crystal; theory; remark; static relative permittivity εr
amorphous Se57As16Ge15Sb12; ML-r²SCAN; a learned potential made the glass; 12.8